A fitted model's guesses for known or invented materials.

[ML-r2SCAN meta-GGA] CSZr4 in No. 11: shear modulus = 64 GPa
[ML-r2SCAN meta-GGA] Tb2RhAu in P4/mmm, (110) surface: electron work function = 3.26 eV
[ML-r²SCAN+rVV10] film of Rh (111) on PbO (001) (litharge type) (remark: this method failed a lab check): work of separation = 1.21 J/m²
[ML-r²SCAN+rVV10] amorphous 76Al2O3–24Na2O (mol%) (remark: a learned potential made the glass): elastic modulus = 108 GPa
[ML-r2SCAN meta-GGA] VRh on In2AsP(110): interfacial energy = 0.26 J/m²
[an ML model of the study of a defect (r²SCAN, against HSE06's band edges)] SiS2 (silicon(IV) sulfide) in No. 122, Pt replacing Si (remark: further charges may be stable): ΔEf of the defect at midgap under optimal growth conditions for its formation = 2.38 eV
[ML-r²SCAN+rVV10 with HSE06 band edges] Fd-3m ZnGa2O4(100) on Fd-3m Ge(111): valence band offset of ZnGa2O4 with respect to Ge = -3.63 eV
[ML-r²SCAN with HSE06 band edges] CaZn(SO3)2 in R-3, Zn vacancy, in the growth that favours it most (remark: further charges may be stable): formation energy with the Fermi level at midgap = -0.09 eV
[ML-r2SCAN meta-GGA] Ca4O6Pt in No. 167: average LTC at 300 K excluding isotope scattering, from r2SCAN Boltzmann transport calculations = 3.7 W/m·K
[ML-HSE06 hybrid DFT] BiCdCu2S3Te in No. 63: estimated energy gap = 0.00 eV
[ML-r2SCAN meta-GGA] B9NTi5 in No. 38: B0 = 269 GPa
[ML-r2SCAN meta-GGA] Gd2O5Pt2 in No. 84: ε(0) = 17.7
[ML-r2SCAN meta-GGA] YTeF in P4/nmm: ion-clamped dielectric constant = 7.46
[ML-r2SCAN meta-GGA] F4O7Rh3TbW in No. 173: average LTC at 300 K excluding isotope scattering, from r2SCAN Boltzmann transport calculations = 5.8 W/m·K
[ML-r2SCAN meta-GGA] NiRu2Sr3Zn7(101) in No. 62: electron work function = 2.78 eV
[ML-r2SCAN meta-GGA] Ta3WMo2 in P4/mmm: intraband plasma frequency = 7.26 eV